Neural-network predictions for known or invented materials

amorphous Sb28S58Te14 was studied in ML-r²SCAN+rVV10 (remark: a learned potential made the glass), where its formation energy equals -0.08 eV/atom.
CoP (Cmc21) was studied in ML-DFT-HSE06, where its predicted band gap equals 0.00 eV.